Estimated by a model fitted to DFT

Al(001)/Ti-terminated Ti2AlN(0001) by ML-predicted r2SCAN+rVV10 (remark: this method has passed no lab check, and failed one on pairs that react) => W_sep 4.11 J m-2
CaZn2As2(10-11) with a SrS2(100) overlayer by ML-predicted r2SCAN+rVV10 => W_sep 0.66 J m-2
P63/mmc LiO(10-10) on Pbam Ca2SnO4(010) by ML-predicted r2SCAN+rVV10 => W_sep 1.01 J m-2
AlP(110) with a ZrN(100) overlayer by ML-predicted r2SCAN+rVV10 (remark: this method failed a lab check: work of separation) => W_sep 1.2 J m-2
F-43m CdTe(110) on Fm-3m CsH(100) by ML-predicted r2SCAN+rVV10 => W_sep 0.24 J m-2
BaSiN2(010) with a K2Se(110) overlayer by ML-predicted r2SCAN+rVV10 => W_sep 0.48 J m-2
Ti3AlN(110) with a Fe3O4(100) overlayer by ML-predicted r2SCAN+rVV10 => W_sep 4.1 J m-2
Al(110) with a PtSn2(111) overlayer by ML-predicted r2SCAN+rVV10 => W_sep 1.49 J m-2